Rough figures, taken from calculations and perturbed at random

Compound; Space group; Case; Functional; Remark; Result
4H-SiC; P63mc; B on C's site next to interstitial H; approximate HSE06; -; pairing energy (B_C′ + Hᵢ′ → (B_C-Hᵢ)′′, > 0 is attractive) -0.58 eV
monoclinic O₂Zr; P2₁/c, No. 14; N-Si pair (N_O–Si_Zr); approximate HSE06; "N_O–Si_Zr(+5) can rearrange into a lower defect; N_O–Si_Zr(+5) may not be converged"; pairing energy (N_O••••• + Si_Zr× → (N_O-Si_Zr)•••••, > 0 is attractive) 2.06 eV
rutile O₂Sn; P4₂/mnm, No. 136; N-Zn pair (N_O–Zn_Sn); approximate HSE06; -; pairing energy (N_O× + Zn_Sn× → (N_O-Zn_Sn)×, > 0 is attractive) 2.69 eV
alpha-quartz GeO₂; -; P-Y pair (P_Ge–Y_Ge); approximate HSE06; Y_Ge can rearrange into a lower defect; pairing energy (neutral defects, > 0 is attractive) 4.76 eV
beta-N₄Si₃; P6₃/m, No. 176; C-Ge pair (C_Si–Ge_Si); approximate HSE06; -; pairing energy (C_Si× + Ge_Si× → (C_Si-Ge_Si)×, > 0 is attractive) 0.66 eV
diamond cubic Si; Fd-3m; As on Si's site next to P on Si's site; approximate HSE06; -; pairing energy (As_Si• + P_Si• + e⁻ → (As_Si-P_Si)•, > 0 is attractive) -0.13 eV
α-Al2O3; R-3c; Hf on Al's site next to Si on Al's site; approximate HSE06; -; pairing energy (Fermi energy at the valence band edge, > 0 is attractive) -0.14 eV
polar orthorhombic HfO₂; Pca2₁, No. 29; La-Zr pair (La_Hf–Zr_Hf); approximate HSE06; -; pairing energy (La_Hf× + Zr_Hf× → (La_Hf-Zr_Hf)×, > 0 is attractive) -0.03 eV
monoclinic Ga₂O₃; -; Al-Zr pair (Al_Ga–Zr_Ga); approximate HSE06; -; pairing energy (Fermi level at the host's own trapped hole's level, > 0 is attractive) -0.16 eV
zinc-blende GaAs; F-43m; Ga on As's site next to Si on As's site; approximate HSE06; -; pairing energy (Ga_As• + Si_As′ + h⁺ → (Ga_As-Si_As)•, > 0 is attractive) 0.87 eV
cubic diamond (C); -; As-S pair (As_C–S_C); approximate HSE06; "As_C–S_C(0) has rearranged away from the named sites; the host may rearrange around As_C–S_C(0)"; pairing energy (Fermi energy at mid-gap, > 0 is attractive) -0.23 eV
HfZrO4; Pc; F on O's site next to a vacancy of O, an ordered alloy; approximate HSE06; -; pairing energy (neutral defects, > 0 is attractive) -0.08 eV
wurtzite GaN; P6₃mc, No. 186; P-Ga pair (P_N–Gaᵢ); approximate HSE06; -; pairing energy (P_N× + Gaᵢ• → (P_N-Gaᵢ)•, > 0 is attractive) 0.52 eV
zinc-blende BN; -; vacancy-H pair (Va_B–Hᵢ); approximate HSE06; v_B(-3) may not be converged; pairing energy (Va_B′′′ + Hᵢ• → (Va_B-Hᵢ)′′, > 0 is attractive) 7.36 eV
zinc-blende GaP; F-43m; Te on P's site next to Te on P's site; approximate HSE06; the host may rearrange around Te_P–Te_P(0); pairing energy (Te_P• + Te_P• + 2 e⁻ → (Te_P-Te_P)×, > 0 is attractive) 0.27 eV
low quartz (O₂Si); -; As-F pair (As_Si–Fᵢ); approximate HSE06; "the host may rearrange around As_Si–F_i(-2); F_i can rearrange into a lower defect"; pairing energy (As_Si′ + Fᵢ′ → (As_Si-Fᵢ)′′, > 0 is attractive) -0.66 eV
hexagonal La₂O₃; -; vacancy-H pair (Va_O–Hᵢ); approximate HSE06; a level of v_O(-1) may be missing; pairing energy (Va_O′ + Hᵢ′ → (Va_O-Hᵢ)′′, > 0 is attractive) -0.25 eV
cubic SZn; -; Na-H pair (Na_Zn–Hᵢ); approximate HSE06; -; pairing energy (Fermi energy at the conduction band edge, > 0 is attractive) -0.31 eV
wurtzite AlN; P6₃mc, No. 186; Ge-N pair (Ge_Al–Nᵢ); approximate HSE06; -; pairing energy (Ge_Al• + Nᵢ′ → (Ge_Al-Nᵢ)×, > 0 is attractive) 0.61 eV
tetragonal OSn; -; Ga-Na pair (Ga_Sn–Na_Sn); approximate HSE06; -; pairing energy (Fermi energy at the conduction band edge, > 0 is attractive) -0.07 eV
2H-S₂W; P6₃/mmc, No. 194; Cl-Mo pair (Cl_S–Mo_W); approximate HSE06; -; pairing energy (neutral defects, > 0 is attractive) 0.51 eV
zircon-type HfO₄Si; -; B-F pair (B_Si–F_O); approximate HSE06; the host may rearrange around F_O(-1); pairing energy (B_Si′ + F_O′ → (B_Si-F_O)′′, > 0 is attractive) -0.38 eV
c-AsB; -; Be-vacancy pair (Be_B–Va_As); approximate HSE06; "Be_B–v_As can rearrange into a lower defect; v_As(+1) can rearrange into a lower defect"; pairing energy (Be_B′ + Va_As• → (Be_B-Va_As)×, > 0 is attractive) 1.3 eV
diamond-cubic Ge; Fd3̄m, No. 227; B-Sn pair (B_Ge–Sn_Ge); approximate HSE06; -; pairing energy (Fermi energy at the conduction band edge, > 0 is attractive) 0.21 eV
wurtzite ZnO; P63mc; N on O's site next to Sn on Zn's site; approximate HSE06; -; pairing energy (N_O′ + Sn_Zn•• → (N_O-Sn_Zn)•, > 0 is attractive) 2.25 eV
cubic O₃Y₂; -; F-O pair (F_O–Oᵢ); approximate HSE06; the host may rearrange around F_O–O_i(0); pairing energy (neutral defects, > 0 is attractive) 2.98 eV
rock-salt MgO; -; B-F pair (B_Mg–F_O); approximate HSE06; B_Mg–F_O can rearrange into a lower defect; pairing energy (B_Mg′ + F_O• → (B_Mg-F_O)×, > 0 is attractive) 1.66 eV
antiferrodistortive O₃SrTi; -; La-vacancy pair (La_Sr–Va_Sr); approximate HSE06; "sensitive to the host's soft mode; the perfect host can distort, which the reference lacks; La_Sr–v_Sr(+1) has rearranged away from the named sites; the host may rearrange around La_Sr–v_Sr(+1); the host may rearrange around v_Sr(0)"; pairing energy (La_Sr• + Va_Sr× → (La_Sr-Va_Sr)•, > 0 is attractive) 0.15 eV
wurtzite BeO; -; F-H pair (F_O–Hᵢ); approximate HSE06; -; pairing energy (neutral defects, > 0 is attractive) 5.02 eV